{"formula": "tetragonal LaAu2GaSi", "sg": "No. 129", "xc": "ML-r²SCAN", "spectral reflectance R(λ) at 633 nm [%]": 48}